Surrogate-model predictions

Calculations on P6/mmm NbAu2(10-10) on Pm-3m YbHg(110) with ML-r2SCAN+rVV10 yield a W_sep of 2.65 J m-2.
With ML-r2SCAN+rVV10, we obtain for C2/c Ba2ZnO3(001) on Fd-3m Si(100) a W_sep of 1.45 J m-2.